Surrogate-model predictions

Crystal & Case & Method & Remark & (2+/1+) double donor level below the conduction band [eV] \\
\hline
β-SiC & complex of a C vacancy defect and the vanadium interstitial & ML-estimated HSE06 hybrid DFT & shallow levels aren't counted & 1.08 \\